Neural-network predictions for possibly hypothetical materials.

ML-r²SCAN run on N4 Sc3 Th2(10-13) surface (P-3m1) finished: workfunction = 2.61 eV
ML-HSE06+SOC run on Al0.125In0.875P/Al0.625Ga0.375As0.9375P0.0625 heterojunction grown on GaP0.6875Sb0.3125(001) (remark: this method failed a lab check) finished: conduction band offset E_c(Al0.625Ga0.375As0.9375P0.0625) − E_c(In0.875Al0.125P) = 0.28 eV
ML-r²SCAN run on Ga3 Ge10 Ni1 Sc3 Sn10(001) surface (P4/nmm) finished: workfunction = 4.54 eV
ML-r²SCAN run on S2 Ta1 Zr1 (P-6m2) finished: elastic shear modulus = 99 GPa